Estimates for ideal, clean interfaces

According to surrogate r²SCAN+rVV10, trigonal Ti$_{3}$O(10$\bar{1}$0) grown on hexagonal zinc oxide (10$\bar{1}$0) (remark: this method failed a lab check: work of separation) has an ideal work of separation of 2.98 J/m2.

At the surrogate r²SCAN+rVV10 level, orthorhombic ruthenium diboride (100) grown on cubic LaMg(111) shows an ideal work of separation of 3.13 J/m2.